Formula  Theory  Barrier height for holes going from GeTe to SiC [eV]
cubic GeTe(111) on top of SiC(110) (F-43m)  ML-r²SCAN+rVV10 with HSE06 band edges  1.74